At the ML-r2SCAN meta-GGA level, Mg5Rh6Zn [Immm] shows a width of the photon-energy range with hyperbolic dispersion of 0.00 eV.
At the ML-r2SCAN meta-GGA level, Y4Nb3Zn2Rh7Au2 [P4/mmm] shows a width of the photon-energy range with hyperbolic dispersion of 0.00 eV.
At the ML-r2SCAN meta-GGA level, Zr3Cu4Sn4 [Immm] shows a width of the photon-energy range with hyperbolic dispersion of 0.00 eV.
At the ML-r2SCAN meta-GGA level, NbSb2 [I4/mcm] shows a width of the photon-energy range with hyperbolic dispersion of 0.00 eV.
According to ML-r2SCAN meta-GGA, CaPtAl4Ge2 [R-3m] has a width of the photon-energy range with hyperbolic dispersion of 0.00 eV.
At the ML-r2SCAN meta-GGA level, Zr4CuAu [P4/mmm] shows a width of the photon-energy range with hyperbolic dispersion of 0.00 eV.
At the ML-r2SCAN meta-GGA level, Ta2Ni9Ga [P4/mmm] shows a width of the photon-energy range with hyperbolic dispersion of 0.00 eV.
At the ML-r2SCAN meta-GGA level, La2MgIn4Ga3 [P-4m2] shows a width of the photon-energy range with hyperbolic dispersion of 0.00 eV.